1. titanium(III) oxide (0001) contact to tin dioxide (100): ML-r2SCAN+rVV10 with HSE06 band edges (remark: this method failed a lab check) n-SBH -0.6 eV
2. AgMo on amorphous ZrO2: ML-DFT (r2SCAN) (remark: a learned potential made the glass; this method failed a lab check) gate electrode EWF 3.9 eV